# A fitted model's guesses

With ML-r²SCAN+rVV10, we obtain for Sn–Nb–Ta–O glass (13.4 at.% Sn, 10.7 at.% Nb, 6.4 at.% Ta and 69.5 at.% O) (remark: a learned potential made the glass) an energy of formation from the elements of -2.4 eV/atom. Calculations on amorphous B52Zn29Si19 oxide with ML-r²SCAN+rVV10 (remark: a learned potential made the glass) yield an energy of formation from the elements of -2.4 eV/atom. With ML-r²SCAN+rVV10, we obtain for amorphous In94Cu6 oxynitride with 72% N (remark: a learned potential made the glass) an energy of formation from the elements of -0.6 eV/atom. Calculations on Sr–La–Bi–O glass (25.7 at.% Sr, 11.3 at.% La, 8.1 at.% Bi and 54.9 at.% O) with ML-r²SCAN+rVV10 (remark: a learned potential made the glass) yield an energy of formation from the elements of -2.8 eV/atom. Calculations on amorphous B65Ta24Ge11 oxide with ML-r²SCAN+rVV10 (remark: a learned potential made the glass) yield an energy of formation from the elements of -2.6 eV/atom. Calculations on glassy CoNbZr (atomic ratio Co:Nb:Zr = 74:22:4) with ML-r2SCAN (remark: a learned potential made the glass) yield an energy of formation from the elements of 0.1 eV/atom. With ML-r²SCAN+rVV10, we obtain for amorphous Hf58Au42 oxynitride with 10% N (remark: a learned potential made the glass) an energy of formation from the elements of -2.7 eV/atom. Calculations on Zr–La–Nb–O glass (21.7 at.% Zr, 7.8 at.% La, 4.4 at.% Nb and 66.1 at.% O) with ML-r²SCAN+rVV10 (remark: a learned potential made the glass) yield an energy of formation from the elements of -3.6 eV/atom. Calculations on Si–B–Sr–O glass (19 at.% Si, 9.9 at.% B, 9.1 at.% Sr and 62 at.% O) with ML-r²SCAN+rVV10 (remark: a learned potential made the glass) yield an energy of formation from the elements of -3.0 eV/atom. With ML-r²SCAN+rVV10, we obtain for SbPTe glass (atomic ratio Sb:P:Te = 14:10:76) (remark: a learned potential made the glass) an energy of formation from the elements of 0.1 eV/atom. Calculations on amorphous Ge63Sn37 oxide with ML-r²SCAN+rVV10 (remark: a learned potential made the glass) yield an energy of formation from the elements of -1.7 eV/atom. Calculations on amorphous In57As25Zn18 oxide with ML-r²SCAN+rVV10 (remark: a learned potential made the glass) yield an energy of formation from the elements of -1.8 eV/atom.